Estimates from a network trained on simulations.

When a germanium substitutional on silicon in SiS$_2$ [Pna2$_1$] is calculated with ML-HSE (remark: further charges may be stable), the (0/−1) CTL above the VBM is 3.23 eV. When La$_5$Al$_{12}$ [Pmmm] is calculated with ML-HSE, the predicted energy gap is 0.00 eV. When Na$_2$Sr$_3$Ta$_2$O$_9$ [R32] is calculated with ML-r²SCAN, the static dielectric constant is 14.5. We ran ML-GGA-PBEsol on MgGa2S4 [I213] and found that its bulk modulus B$_0$ is 39.5 GPa. When a dilute solid solution of yttrium in Cr [Im-3m] is calculated with ML-r²SCAN, the solution enthalpy referenced to the pure solute element is 3.23 eV. When La$_3$Cu$_3$Sn$_4$Mo$_3$ [C2/m] is calculated with ML-r²SCAN, the ρ(300 K) is 126 μΩ·cm. We ran ML-HSE06 + SOC on the junction between Zn$_{0.5625}$Cd$_{0.4375}$Se and In$_{0.0625}$Al$_{0.9375}$As on GaSb(001) (remark: this method failed a lab check) and found that its conduction band offset ΔE$_c$ (positive if lower in Zn$_{0.5625}$Cd$_{0.4375}$Se) is 0.43 eV. When Cs$_2$ReO$_3$F$_3$ [P3c1] is calculated with ML-r²SCAN+rVV10, the m$_h$ is 22.0 mₑ. We ran ML-r²SCAN+rVV10 on amorphous Ge21Si13Se66 (remark: a learned potential made the glass) and found that its Young's modulus (Y) is 14.4 GPa. When monolayer PtSe$_2$ supported on VTe$_2$ is calculated with ML-r²SCAN+rVV10, the unrelaxed work of separation W$_{sep}$ is 0.29 J/m². We ran ML-r²SCAN on Cu3Sn2Ge3P6 [P-1] (at 300 K) and found that its isotope-pure lattice thermal conductivity (LTC) is 1.83 W/m-K. When amorphous SiO2/HfO2 with an oxide layer of 75% V and 25% Th is calculated with ML-r²SCAN (remark: a learned potential made the glass; this method failed a lab check; the HfO2 is largely crystalline), the ΔV$_T$ is -0.238 V. We ran ML-r²SCAN with HSE06 band edges on TaN on β-Ga2O3(100) (remark: this method failed a lab check) and found that its Schottky barrier Φ$_n$ is 0.24 eV. We ran ML-r²SCAN on the LaPd$_3$/AlGaN$_2$(0001) interface and found that its γ$_{int}$ is 1.24 J/m². When the ZrH/diamond(110) interface is calculated with ML-r²SCAN, the γ$_{int}$ is 2.82 J/m². We ran ML-r²SCAN+U and HSE06 on BeCoF$_5$ [C2/c] and found that its ε$_∞$ is 2.29.